Estimated by a model fitted to DFT

- film of ZrNi₃(10-10) (P6₃/mmc) on LaMg(110) (Pm-3m): ML-r²SCAN+rVV10 work of separation 3.3 J/m²
- P-43m Cu3TaSe4(100) on Cmc21 Cs2Se3(010): ML-r²SCAN+rVV10 work of separation 0.7 J/m²
- film of CoGe₂(201) (Cmce) on Ta₂AlC(0001) (P6₃/mmc): ML-r²SCAN+rVV10 work of separation 4.5 J/m²
- film of BaMg₂Bi₂(10-11) (P-3m1) on As₂Te₃(001) (C2/m): ML-r²SCAN+rVV10 work of separation 0.5 J/m²
- film of GeS(100) (Pnma) on AlTaO₄(001) (Pbcn): ML-r²SCAN+rVV10 work of separation 0.4 J/m²
- film of BaBiO₃(10-1) (C2/m) on BeSe(110) (F-43m): ML-r²SCAN+rVV10 work of separation 1.5 J/m²
- Im-3m Ra(110) on Pm-3m TbZn(100): ML-r²SCAN+rVV10 work of separation 1.3 J/m²
- Pm-3m LiTl(100) on P212121 BaGeO3(001): ML-r²SCAN+rVV10 (remark: this method failed a lab check: work of separation) work of separation 0.9 J/m²